These calculated values have been blurred a little, so none is exact

When one Ti atom in place of a host Hf atom next to the Ca-on-Hf substitution in monoclinic HfO2 is calculated with approximate HSE06, the -2/-3 charge-state transition energy above the VBM is 4.69 eV. We ran approximate HSE06 on Li on Ga's site next to S on O's site in β-Ga2O3 and found that its +2/0 ionization level above the VBM is 2.38 eV. When the first-neighbour pair formed by a single O atom replacing N and the N_i defect in w-AlN is calculated with approximate HSE06 (remark: the host may rearrange around O_N–N_i(+1)), the transition level above valence band (+1/0) is 1.58 eV. When substitutional C on the N site next to one Ge atom in place of a host Si atom in β-Si3N4 is calculated with approximate HSE06 (remark: some electrons of C_N–Ge_Si(-3) may be the host's own), the ε(-1/-3) above the valence band maximum is 5.33 eV. We ran approximate HSE06 on substitutional Hf on the Ge sublattice in quartz-type GeO2 and found that its location of ε(+1/0) above the valence band edge is 0.72 eV. We ran approximate HSE06 on an interstitial H atom and the Pd_Si substitutional defect side by side in diamond cubic Si and found that its transition level above valence band (0/-1) is 1.09 eV. When the Cl_C substitutional defect paired with a single B atom replacing C at nearest-neighbour distance in 4H-SiC is calculated with approximate HSE06, the E(0/-1) − E_VBM is 3.28 eV. When a nearest-neighbor pair of titanium at an aluminum site and substitutional carbon on the oxygen sublattice in α-Al2O3 is calculated with approximate HSE06, the transition level for 0/-1 relative to the VBM is 4.19 eV. We ran approximate HSE06 on a nearest-neighbor pair of a H interstitial and Al substituting for Y in bixbyite Y2O3 and found that its energy of the +1/-1 transition above the valence band top is 3.34 eV. We ran approximate HSE06 on one Na atom in place of a host Mg atom paired with the Na_Mg substitutional defect at nearest-neighbour distance in MgO (Fm-3m) and found that its ε(-1/-2) referenced to the valence band edge is 0.79 eV. We ran approximate HSE06 on arsenic in place of one gallium atom next to tellurium in place of one arsenic atom in zinc-blende GaAs and found that its +1/0 thermodynamic level (from VBM) is 1.4 eV. When Ta on Zr's site in baddeleyite (ZrO2) is calculated with approximate HSE06, the energy of the +1/0 transition above the valence band top is 4.55 eV. We ran approximate HSE06 on a complex of Mn at a site normally held by Ga and the Ca-on-Ga substitution at nearest-neighbour separation in wurtzite GaN and found that its transition level above valence band (-1/-2) is 2.26 eV. We ran approximate HSE06 on Sr occupying one La site and N occupying one O site side by side in rhombohedral perovskite LaAlO3 (remark: the host may rearrange around N_O–Sr_La(+1)) and found that its +2/+1 level, VBM-referenced is 1.9 eV. When Hf vacancy in hafnon (HfSiO4) is calculated with approximate HSE06 (remark: the host may rearrange around v_Hf(+1)), the ε(+1/0) referenced to the valence band edge is 1.56 eV. When B on the N site next to a B atom occupying a N site in h-BN is calculated with approximate HSE06, the transition level above valence band (0/-1) is 4.1 eV. We ran approximate HSE06 on the nearest-neighbour pair of the Si vacancy and a single O vacancy in Si2N2O (Cmc21) and found that its position of the -1/-2 level above the VBM is 3.23 eV. When the V_Ga defect paired with Si on the Ga sublattice at nearest-neighbour distance in CuAu-I ordered InGaAs2 (P-4m2) (an ordered alloy) is calculated with approximate HSE06 (remark: Si_Ga–v_Ga(-2) can rearrange into a lower defect; Si_Ga–v_Ga can rearrange into a lower defect), the ε(-1/-2) referenced to the valence band edge is 0.73 eV. We ran approximate HSE06 on La substituting for Ca and the H interstitial side by side in CaF2 (Fm-3m) (remark: La_Ca–H_i(+2) is lower with its parts further apart) and found that its ε(+2/0) referenced to the valence band edge is 5.19 eV. When an interstitial K atom next to Mg occupying one Si site in α-quartz SiO2 is calculated with approximate HSE06 (remark: the host may rearrange around Mg_Si–K_i(-3); Mg_Si–K_i(-3) may not be converged; at or just beyond a band edge in HSE06), the thermodynamic -1/-3 level above the valence band is 7.74 eV. When C occupying one As site in the first coordination shell of O substituting for As in zinc-blende AlAs (F-43m) is calculated with approximate HSE06, the position of the 0/-2 level above the VBM is 2.04 eV. When the C vacancy in the first coordination shell of the C monovacancy in diamond is calculated with approximate HSE06, the thermodynamic charge transition level (+2/+1) from the valence band is 0.39 eV. We ran approximate HSE06 on Nb on the Mo sublattice in the first coordination shell of the P-on-S substitution in bulk 2H-MoS2 and found that its transition level above valence band (0/-1) is -0.3 eV.